Estimates, from a fitted model

Columns: ML-estimated bandgap [eV]; ML-estimated Young modulus [GPa]; ML-estimated bulk modulus B [GPa]; ML-estimated linear thermal expansion coefficient [×10⁻⁶ K⁻¹]; ML-estimated thermal conductivity [W/(m K)]
TlSmSe2 1.48 57 40.0 15 1.04
Sr1.9NbZn0.1N3 2.45 108 83 11 2.52
HgBiPb2S2Cl9 2.84 25.4 24.2 24 0.356
Mn2Sn0.99Pb0.01S4 1.71 79 54 13 1.87
SiMo2S8 1.99 27.8 15.7 16 3.48
cubic K0.16Na1.84ZnCl4 [Fd-3m] 5.78 26.4 23.6 31 1.17
Er2(WO4)3 3.91 90 73 6.9 2.41
K2VBr3O11 2.89 30.6 21.5 39 1.13
MnAs1.9V0.1O6 2.59 163 133 7.8 6.7
Ba2NdTaO6 4.36 154 139 7.2 1.98
Ga4Sn0.85Sr0.15S7 3.15 52 38.3 9 1.13
Ga2GeAg2S6 2.73 55 45.5 8 0.70
KSi5Se8 2.41 29.1 21.5 19 1.29
Na3AsSe4 2.06 19.2 22.9 33 0.94
Zn0.78Mg0.22O 3.72 121 135 4.6 17.5
AgBi0.92Sb0.08P2S6 1.68 42.5 31.8 14 0.85
BeGe2Bi6S14 [P3] 1.48 49.5 40.6 12 0.66
Cs3Sb0.9Bi1.1Cl9 2.82 19.8 15.3 33 0.306
Tl3Nb2AsTe3.3Se7.7 0.96 28.4 23.5 19 0.456
Ca0.6Zn2.4P2Pb3WO14 3.55 83 72 11 0.97
ScGaO3 4.93 237 197 8.0 11.5
monoclinic Ba2Cd(ScO3)2 [C2/m] 4.26 142 112 11 2.00
CsLiWO4 5.15 29.8 21.8 25 1.47
Tb2.6In0.4CoGaS7 1.57 81 70 11 1.31
GaS2NCl4 3.35 11.9 9.0 30 1.23
Eu3C2Cl0.8I0.2O8 2.83 103 92 12 3.20
Li1.2K0.8SeO4 5.37 42.1 29.7 31 1.71
ZnMo0.5W0.5O4 3.44 101 105 8 2.11
Pb0.8Zn0.2S 1.56 54 41.2 18 0.70
Zn0.65S0.55Ga0.35P0.45 2.55 107 77 6.9 8.6
Cs10Ge4Hg4S17 2.84 20.7 19.6 26 0.496
SiGe0.6Sn0.4 0.85 114 76 4.5 19.7